ML-r2SCAN+rVV10 with HSE06 band edges gives Cmce Ta3I7(110) on Cmce Ba2PdF6(100) a barrier height for holes going from the film to the substrate of 2.21 eV.
ML-r2SCAN+rVV10 with HSE06 band edges gives the zircon-type TaBO4(100)/monoclinic InTaO4(110) heterointerface a barrier height for holes going from the film to the substrate of 0.21 eV.
ML-r2SCAN+rVV10 with HSE06 band edges predicts that C2/m SrBi2O4(100) on I-42d CdSnAs2(110), fit 2 has a barrier height for holes going from the film to the substrate of -1.87 eV.
ML-r2SCAN+rVV10 with HSE06 band edges predicts that the rhombohedral KErS2(10-14)/tetragonal BaS3(001) heterointerface (remark: 4f levels left out) has a barrier height for holes going from the film to the substrate of 0.87 eV.
ML-r2SCAN+rVV10 with HSE06 band edges predicts that the orthorhombic Bi2O2S(021)/TiO2(101) [P4_2/mnm] heterointerface has a barrier height for holes going from the film to the substrate of 1.46 eV.
ML-r2SCAN+rVV10 with HSE06 band edges gives the cubic Rb2Se(111)/rhombohedral GeTe(11-20) heterointerface a barrier height for holes going from the film to the substrate of 0.09 eV.
ML-r2SCAN+rVV10 with HSE06 band edges predicts that the rhombohedral RbTmS2(0001)/cubic ThO2(111) heterointerface (remark: 4f levels left out) has a barrier height for holes going from the film to the substrate of 4.76 eV.
ML-r2SCAN+rVV10 with HSE06 band edges gives the cubic Li2S(111)/orthorhombic Sb2S3(100) heterointerface a barrier height for holes going from the film to the substrate of 0.11 eV.
ML-r2SCAN+rVV10 with HSE06 band edges gives Fm-3m PrN(100) on R-3 ZnTiO3(10-14) (remark: 4f levels left out) a barrier height for holes going from the film to the substrate of 3.68 eV.
ML-r2SCAN+rVV10 with HSE06 band edges predicts that the rhombohedral RbHoS2(0001)/orthorhombic La3TaO7(110) heterointerface (remark: 4f levels left out) has a barrier height for holes going from the film to the substrate of 1.14 eV.
ML-r2SCAN+rVV10 with HSE06 band edges predicts that Pnma GeSe(001) on F-43m InP(111)A, fit 4 has a barrier height for holes going from the film to the substrate of 0.34 eV.
ML-r2SCAN+rVV10 with HSE06 band edges gives the rhombohedral Al2O3(01-12)/cubic KZnF3(110) heterointerface a barrier height for holes going from the film to the substrate of 1.08 eV.
ML-r2SCAN+rVV10 with HSE06 band edges gives R-3 ZnTiO3(0001) on R-3c Fe2O3(01-12) a barrier height for holes going from the film to the substrate of -1.01 eV.
ML-r2SCAN+rVV10 with HSE06 band edges gives R-3m Bi2Se3(0001) on Fd-3m Ca2Nb2O7(110), fit 2 a barrier height for holes going from the film to the substrate of 0.11 eV.
ML-r2SCAN+rVV10 with HSE06 band edges predicts that the wurtz-stannite Cu2MgSiSe4(010)/rhombohedral BaSnF6(01-12) heterointerface has a barrier height for holes going from the film to the substrate of 5.65 eV.
ML-r2SCAN+rVV10 with HSE06 band edges predicts that P-3m1 SrMg2N2(10-11) on I-42d CuInS2(101) has a barrier height for holes going from the film to the substrate of 0.40 eV.
ML-r2SCAN+rVV10 with HSE06 band edges gives the rhombohedral MgAl2Se4(0001)/orthorhombic Sr2PdO3(001) heterointerface a barrier height for holes going from the film to the substrate of -0.85 eV.
ML-r2SCAN+rVV10 with HSE06 band edges gives the tetragonal TeO2(110)/cubic InP(111)B heterointerface a barrier height for holes going from the film to the substrate of -1.59 eV.
ML-r2SCAN+rVV10 with HSE06 band edges predicts that the orthorhombic CaSO4(010)/cubic PbTe(110) heterointerface has a barrier height for holes going from the film to the substrate of -3.87 eV.
ML-r2SCAN+rVV10 with HSE06 band edges gives the cubic Ar(110)/cubic CsAu(110) heterointerface a barrier height for holes going from the film to the substrate of -7.22 eV.
ML-r2SCAN+rVV10 with HSE06 band edges gives the monoclinic SrGeO3(10-1)/orthorhombic AlInN2(010) [wurtzite (10-10)] heterointerface a barrier height for holes going from the film to the substrate of -2.26 eV.
ML-r2SCAN+rVV10 with HSE06 band edges predicts that the cubic K2Se(110)/tetragonal MgF2(110) heterointerface has a barrier height for holes going from the film to the substrate of 5.26 eV.
ML-r2SCAN+rVV10 with HSE06 band edges gives the cubic In2O3(100)/orthorhombic ThS2(011) heterointerface a barrier height for holes going from the film to the substrate of -2.09 eV.
ML-r2SCAN+rVV10 with HSE06 band edges predicts that the SiO2(101) [P4_12_12]/orthorhombic SiS2(100) heterointerface has a barrier height for holes going from the film to the substrate of -2.56 eV.
ML-r2SCAN+rVV10 with HSE06 band edges predicts that the monoclinic La2Si2O7(001)/tetragonal LaOF(100) heterointerface has a barrier height for holes going from the film to the substrate of -0.45 eV.
ML-r2SCAN+rVV10 with HSE06 band edges gives the trigonal CaZn2P2(0001)/triclinic HfZrO4(101) [baddeleyite (-101)] heterointerface a barrier height for holes going from the film to the substrate of 3.29 eV.
ML-r2SCAN+rVV10 with HSE06 band edges predicts that I-42d CuAlS2(101) on Pn-3m Cu2O(110) has a barrier height for holes going from the film to the substrate of -0.40 eV.
ML-r2SCAN+rVV10 with HSE06 band edges gives P21/c Ba2Bi2O5(100) on R-3m CdCl2(0001) a barrier height for holes going from the film to the substrate of 3.17 eV.
ML-r2SCAN+rVV10 with HSE06 band edges gives the cubic La2Hf2O7(110)/cubic LaAlO3(110) heterointerface, lattice match 2 a barrier height for holes going from the film to the substrate of 0.17 eV.
ML-r2SCAN+rVV10 with HSE06 band edges gives P-3m1 La2O3(01-11) on R-3m RbSmSe2(0001) (remark: 4f levels left out) a barrier height for holes going from the film to the substrate of -3.33 eV.
ML-r2SCAN+rVV10 with HSE06 band edges gives the NaCl-type NaH(100)/rhombohedral Al2O3(01-12) heterointerface a barrier height for holes going from the film to the substrate of 0.90 eV.
ML-r2SCAN+rVV10 with HSE06 band edges predicts that the trigonal Nd2O2S(01-11)/rhombohedral LaCuO2(01-12) heterointerface (remark: 4f levels left out) has a barrier height for holes going from the film to the substrate of -0.03 eV.